Compound; Space group; Functional; Remark; top zone-centre optical mode [1/cm]
bismuth americium oxide (BiAmO₂); P2₁/m, #11; ML-r²SCAN+rVV10; without LO-TO splitting; 496
Sr₂S₂O₈; P1̄, #2; ML-r2SCAN; without LO-TO splitting; 1205